Estimated by a model fitted to DFT

{"compound": "monoclinic HfO2", "space_group": "P21/c", "system": "C on O's site next to interstitial K", "method": "surrogate HSE06", "remark": "shallow levels aren't counted", "trap level E_t − E_v (7+/5+) [eV]": 1.79}
{"compound": "HfSiO4", "space_group": "I41/amd", "system": "Sc on Si's site next to Ta on Hf's site", "method": "ML-estimated HSE06", "binding energy (Fermi energy at mid-gap, positive = bound) [eV]": 0.63}
{"compound": "hexagonal La2O3", "space_group": "P-3m1", "system": "Hf on La's site next to Re on La's site", "method": "surrogate HSE06", "binding energy (Hf_{La} (q = +1) + Re_{La} (q = -1) ⇌ (Hf_{La}–Re_{La}) (q = 0), positive = bound) [eV]": 0.46}
{"compound": "hafnium zirconate", "space_group": "#7", "system": "scandium incorporated on the hafnium sublattice complexed with a beryllium interstitial, long-range-ordered alloy", "method": "ML-estimated HSE06", "binding energy (Sc_{Hf} (q = -1) + Beᵢ (q = +2) ⇌ (Sc_{Hf}–Beᵢ) (q = +1), positive = bound) [eV]": 0.72}
{"compound": "diamond (carbon)", "system": "iron interstitial complexed with a manganese interstitial", "method": "ML-estimated HSE06", "binding energy (Feᵢ (q = 0) + Mnᵢ (q = +1) ⇌ (Feᵢ–Mnᵢ) (q = +1), positive = bound) [eV]": 2.02}
{"compound": "zinc-blende gallium monophosphide", "space_group": "#216", "system": "manganese incorporated on the gallium sublattice complexed with molybdenum incorporated on the gallium sublattice", "method": "surrogate HSE06", "binding energy (neutral defects, positive = bound) [eV]": 1.1}
{"compound": "zinc-blende gallium(III) antimonide", "system": "diffusion of the Sr_{Ga}-V_{Ga} complex, net charge -4", "method": "ML-HSE06", "migration barrier [eV]": 2.35}
{"compound": "elemental silicon-I", "system": "substitutional silver impurity complexed with a lithium interstitial", "method": "estimated HSE06", "binding energy (Fermi energy at the valence band edge, positive = bound) [eV]": 0.26}
{"compound": "zinc-blende GaAs", "space_group": "F-43m", "system": "Hf on Ga's site next to Hf on Ga's site", "method": "ML-predicted HSE06", "binding energy (neutral defects, positive = bound) [eV]": -0.12}
{"compound": "bixbyite scandium sesquioxide", "system": "scandium vacancy complexed with an iron interstitial", "method": "ML-predicted HSE06", "remark": "shallow levels aren't counted", "trap level E_t − E_v (−/2−) [eV]": 3.83}
{"compound": "Al2O3", "space_group": "R-3c", "system": "Lu migration by the vacancy mechanism, corundum, on Al's site, paired with a vacancy of Al, charge -3", "method": "ML-r2SCAN", "migration barrier [eV]": 2.56}
{"compound": "InGaZnO4", "space_group": "P2/m", "system": "Ba on Zn's site next to Zr on In's site, an ordered alloy", "method": "surrogate HSE06", "binding energy (Fermi energy at mid-gap, positive = bound) [eV]": 0.17}
{"compound": "α-quartz silicon(IV) oxide", "space_group": "#154", "system": "boron incorporated on the silicon sublattice complexed with hafnium incorporated on the silicon sublattice", "method": "ML-HSE06", "remark": "shallow levels aren't counted", "trap level E_t − E_v (+/0) [eV]": 0.33}
{"compound": "4H-carborundum", "system": "diffusion of the O_{Si}-V_{Si} complex, singly positive", "method": "ML-estimated r2SCAN", "migration barrier [eV]": 6.92}
{"compound": "β-trisilicon tetranitride", "system": "germanium incorporated on the silicon sublattice complexed with scandium incorporated on the silicon sublattice", "method": "surrogate HSE06", "binding energy (neutral defects, positive = bound) [eV]": 0.02}
{"compound": "zinc-blende boron monoarsenide", "system": "fluorine incorporated on the arsenic sublattice complexed with a nitrogen interstitial", "method": "ML-predicted HSE06", "binding energy (F_{As} (q = +1) + Nᵢ (q = -1) ⇌ (F_{As}–Nᵢ) (q = 0), positive = bound) [eV]": 2.79}